Properties predicted by machine learning:

Within ML-r2SCAN with HSE06's shift, amorphous Ta65Cu24Ti11 oxide (remark: a learned potential made the glass; this method failed a lab check) is found to have a predicted Tauc bandgap E<sub>g</sub> of 4.3 eV.